* aluminum scandium boron oxynitride glass (Sc/(Al+Sc+B) = 0.43, B/(Al+Sc+B) = 0.1, N/(N+O) = 0.33): ML-r²SCAN with HSE06's shift (remark: a learned potential made the glass; this method failed a lab check) predicted optical band gap Eg from the Tauc plot 4.26 eV